Note: every value here is a machine-learned estimate of the named method's result; none was calculated or measured. Some random noise has been added.

Next is the Pt_i defect and the Se_O substitutional defect on neighbouring sites in θ-Al2O3, where ML-HSE06 puts the pair binding energy (energy of the isolated neutral defects minus that of the neutral pair) at about -0.3 eV.
The ML-r2SCAN relaxed interfacial work of separation for La(111) on B-ended ZrB2(0001) (aluminium diboride structure) with 7.7 Cl atoms per square nanometre trapped beneath the film (remark: not checked against measurements) is 2.84 J/m2.
For the first-neighbour pair formed by a single Cu interstitial and the B-on-Zr substitution in HfZrO4, ML-HSE06 gives the neutral binding energy (referenced to the two isolated neutral defects, positive if pairing is favoured) as about 5.6 eV.
Estimated relaxed work of separation for Bi(0001) deposited over N at 13.0 atoms per nm² on V-ended VB2(0001) (aluminium diboride structure) (remark: this method has passed no lab check, and failed one on pairs that react) (ML-r2SCAN+rVV10): about 0.4 J/m².
If ML-r2SCAN is used for a substitutional Mg atom at the interface of Au on Ge(110) (remark: an idealized interface), the resulting energy of segregation (dopant at the optimal interface site minus dopant in the semiconductor) is -2.4 eV.
With exchange and correlation described by ML-HSE06, the neutral-pair binding energy (positive when the pair is more stable than its separate neutral parts) for a complex of Nb occupying one Mo site and the Ba-on-Mo substitution at nearest-neighbour separation in monolayer MoS2 is 0.8 eV.
In this work, the complex binding energy (sum of the two neutral formation energies minus that of the neutral pair) for Ag occupying one In site and H substituting for P side by side in zinc-blende InP at the ML-HSE06 level is 1.4 eV.
Property: defect-pair binding energy; system: substitutional Si on the Zn site in the first coordination shell of Zr on the Zn sublattice in zinc-blende ZnS (remark: all defects neutral); ML-HSE06 value: about 1.1 eV.
The ML-HSE06 result for the neutral-pair binding energy of a pair of adjacent defects in zinc-blende AlAs comprising Hf occupying one Al site and the B-on-Al substitution is 0.6 eV.
Within ML-HSE06, the neutral-pair binding energy (positive when the pair is more stable than its separate neutral parts) for an extra O atom between lattice sites as a nearest neighbour of the Se-on-Ge substitution in SiGe, ordered as zinc blende (the real alloy is random) comes to 1.5 eV.
